Learned estimates of DFT results for possibly hypothetical materials (not first-principles results):

With ML-r2SCAN, we obtain for glassy tellurium germanium zirconium lanthanum oxynitride (Ge/(Te+Ge+Zr+La) = 0.29, Zr/(Te+Ge+Zr+La) = 0.18, La/(Te+Ge+Zr+La) = 0.16, N/(N+O) = 0.12) (remark: a learned potential made the glass) a static dielectric constant of 17.

With ML-r2SCAN, we obtain for glassy Ta0.55Nb0.36Al0.09O2.41 (remark: a learned potential made the glass) a static dielectric constant of 18.

Calculations on amorphous Zr86Co14 oxynitride with 61% N with ML-r2SCAN (remark: a learned potential made the glass) yield a static dielectric constant of 29.

With ML-r2SCAN, we obtain for glassy Pb0.13Si0.63Se0.24 (remark: a learned potential made the glass) a static dielectric constant of 16.

With ML-r2SCAN, we obtain for amorphous Y88Hf12 oxide (remark: a learned potential made the glass) a static dielectric constant of 19.

Calculations on glassy hafnium silicon zirconium oxynitride (Si/(Hf+Si+Zr) = 0.18, Zr/(Hf+Si+Zr) = 0.1, N/(N+O) = 0.12) with ML-r2SCAN (remark: a learned potential made the glass) yield a static dielectric constant of 17.

Calculations on glassy In0.07Ge0.5Se0.43 with ML-r2SCAN (remark: a learned potential made the glass) yield a static dielectric constant of 24.

With ML-r2SCAN, we obtain for glassy Ti0.68Ca0.17Si0.15O1.83 (remark: a learned potential made the glass) a static dielectric constant of 20.